Estimated by a model fitted to DFT

{"compound": "low quartz (silica)", "system": "Ge_Si-P_Si pair", "method": "ML-DFT-HSE06", "Eb (positive means attraction) for Ge_Si⁰ + P_Si⁻ -> (Ge_Si-P_Si)⁻ [eV]": 1.11}
{"compound": "zinc blende indium phosphide", "system": "S_P-Y_In pair", "method": "estimated DFT-HSE06", "Eb (positive means attraction) for S_P⁺ + Y_In⁰ -> (S_P-Y_In)⁺ [eV]": 0.15}
{"compound": "hafnium oxide", "space_group": "Pca21, no. 29", "system": "Fe_i-Fe_i pair", "method": "ML-estimated DFT-HSE06", "Eb (positive means attraction) for Fermi level at the host's own trapped hole's level [eV]": -3.64}
{"compound": "diamond cubic Si", "space_group": "Fd-3m", "system": "Se on Si's site next to interstitial Cr", "method": "ML-DFT-HSE06", "Eb (positive means attraction) for Se_Si⁰ + Cr_i⁺ -> (Se_Si-Cr_i)⁺ [eV]": 0.87}
{"compound": "4H-SiC", "space_group": "P63mc", "system": "Si on C's site next to interstitial Cu", "method": "ML-DFT-HSE06", "Eb (positive means attraction) for Si_C⁰ + Cu_i⁻ -> (Si_C-Cu_i)⁻ [eV]": 0.47}
{"compound": "zinc blende SiGe", "system": "B_Si-Cu_i pair, an ordered alloy", "method": "ML-DFT-HSE06", "Eb (positive means attraction) for B_Si⁻ + Cu_i⁺ -> (B_Si-Cu_i)⁰ [eV]": 0.55}
{"compound": "wurtzite AlN", "space_group": "P63mc", "system": "As on N's site next to a vacancy of Al", "method": "ML-DFT-HSE06", "Eb (positive means attraction) for As_N⁰ + V_Al⁰ -> (As_N-V_Al)⁰ [eV]": 4.35}
{"compound": "α-gallium nitride", "system": "O_N-Se_N pair", "method": "surrogate DFT-HSE06", "Eb (positive means attraction) for O_N⁺ + Se_N⁺ -> (O_N-Se_N)²⁺ [eV]": -0.39}
{"compound": "α-Al2O3", "space_group": "R-3c", "system": "I on O's site next to interstitial Cu", "method": "estimated DFT-HSE06", "Eb (positive means attraction) for neutral defects [eV]": 2.42}
{"compound": "IGZO", "space_group": "P2/m, no. 10", "system": "Mg_Ga-H_i pair, an ordered alloy", "method": "ML-estimated DFT-HSE06", "Eb (positive means attraction) for neutral defects [eV]": 3.2}
{"compound": "baddeleyite (zirconia)", "system": "Na_i-Na_i pair", "method": "ML-predicted DFT-HSE06", "Eb (positive means attraction) for Na_i⁺ + Na_i⁺ -> (Na_i-Na_i)²⁺ [eV]": -0.04}
{"compound": "sphalerite (zinc sulfide)", "system": "Sc_Zn-Si_Zn pair", "method": "ML-DFT-HSE06", "Eb (positive means attraction) for Sc_Zn⁺ + Si_Zn⁰ -> (Sc_Zn-Si_Zn)⁺ [eV]": 0.45}
{"compound": "bixbyite scandium oxide", "system": "N_O-Li_i pair", "method": "surrogate DFT-HSE06", "Eb (positive means attraction) for N_O⁻ + Li_i⁺ -> (N_O-Li_i)⁰ [eV]": 0.52}
{"compound": "β-silicon nitride", "system": "B_Si-Zr_Si pair", "method": "ML-predicted DFT-HSE06", "Eb (positive means attraction) for B_Si⁰ + Zr_Si⁰ -> (B_Si-Zr_Si)⁰ [eV]": 0.45}
{"compound": "cubic yttrium oxide", "space_group": "Ia-3, no. 206", "system": "As_O-C_Y pair", "method": "ML-DFT-HSE06", "Eb (positive means attraction) for neutral defects [eV]": 4.51}
{"compound": "rock salt magnesium oxide", "system": "Ga_Mg-Mn_i pair", "method": "surrogate DFT-HSE06", "Eb (positive means attraction) for Ga_Mg⁰ + Mn_i⁰ -> (Ga_Mg-Mn_i)⁰ [eV]": 1.11}
{"compound": "zinc blende gallium arsenide", "space_group": "F-43m, no. 216", "system": "Sc_Ga-V_As pair", "method": "ML-estimated DFT-HSE06", "Eb (positive means attraction) for Sc_Ga⁰ + V_As⁺ -> (Sc_Ga-V_As)⁺ [eV]": 0.51}
{"compound": "wurtzite BeO", "space_group": "P63mc", "system": "B on Be's site next to B on Be's site", "method": "ML-DFT-HSE06", "Eb (positive means attraction) for neutral defects [eV]": 3.21}
{"compound": "cubic diamond (carbon)", "system": "C_i-Ni_i pair", "method": "estimated DFT-HSE06", "Eb (positive means attraction) for neutral defects [eV]": 3.05}
{"compound": "monoclinic gallium oxide", "system": "F_O-Cr_i pair", "method": "estimated DFT-HSE06", "Eb (positive means attraction) for F_O⁺ + Cr_i⁰ -> (F_O-Cr_i)⁺ [eV]": 0.17}
{"compound": "HfZrO4", "space_group": "Pc", "system": "Fe on Zr's site next to Na on Zr's site, an ordered alloy", "method": "surrogate DFT-HSE06", "Eb (positive means attraction) for Fe_Zr⁰ + Na_Zr⁻ -> (Fe_Zr-Na_Zr)⁻ [eV]": 0.63}
{"compound": "diamond-cubic Ge", "space_group": "Fd-3m", "system": "Bi on Ge's site next to Li on Ge's site", "method": "ML-DFT-HSE06", "Eb (positive means attraction) for Bi_Ge⁺ + Li_Ge⁻ -> (Bi_Ge-Li_Ge)⁰ [eV]": 0.94}
{"compound": "alpha-quartz GeO2", "space_group": "P3121", "system": "Ti on Ge's site next to a vacancy of Ge", "method": "ML-DFT-HSE06", "Eb (positive means attraction) for n-type limit, EF = Ec [eV]": 0.83}
{"compound": "disilicon dinitride oxide", "space_group": "Cmc21, no. 36", "system": "Li_Si-Ti_Si pair", "method": "estimated DFT-HSE06", "Eb (positive means attraction) for Li_Si⁻ + Ti_Si⁰ -> (Li_Si-Ti_Si)⁻ [eV]": 0.81}